1. TaCa<sub>3</sub>Ra<sub>3</sub>As<sub>5</sub>O<sub>9</sub> (Pnma, No. 62): ML-r2SCAN+rVV10 electron m* (∥ c) 3.4 m_e
2. ordered BaAl<sub>3</sub>Si<sub>1.5</sub>Ge<sub>0.5</sub>Te<sub>9</sub> (Fmm2, No. 42): ML-r2SCAN+rVV10 electron m* (∥ c) 0.78 m_e
3. UAgCsTe<sub>3</sub> (Cmcm, No. 63): ML-r2SCAN+rVV10 electron m* (∥ c) 2.83 m_e
4. ZnBi<sub>2</sub>Cs<sub>2</sub>Te<sub>5</sub> (Immm, No. 71): ML-r2SCAN+rVV10 electron m* (∥ c) 0.85 m_e
5. weberite-type TaY<sub>3</sub>O<sub>7</sub> (C222<sub>1</sub>, No. 20): ML-r2SCAN electron m* (∥ c) 0.78 m_e
6. In<sub>2</sub>SbVO<sub>8</sub> (Cmmm, No. 65): ML-r2SCAN electron m* (∥ c) 0.91 m_e
7. TiAcRbSe<sub>4</sub> (P2<sub>1</sub>/m, No. 11): ML-r2SCAN+rVV10 electron m* (∥ c) 2.83 m_e
8. Cu<sub>2</sub>CsH<sub>3</sub> (Cmcm, No. 63): ML-r2SCAN electron m* (∥ c) 0.36 m_e
9. K7Rb8NaPd8S16 (P-1): ML-r2SCAN+rVV10 electron m* (∥ c) 5.1 m_e
10. NbVO5 (Pnma): ML-r2SCAN electron m* (∥ c) 1.01 m_e
11. PtK<sub>2</sub>TeSe (Imm2, No. 44): ML-r2SCAN+rVV10 electron m* (∥ c) 1.82 m_e
12. PuAl<sub>3</sub>Li<sub>4</sub>S<sub>8</sub> (R-3m, No. 166): ML-r2SCAN electron m* (∥ c) 7.2 m_e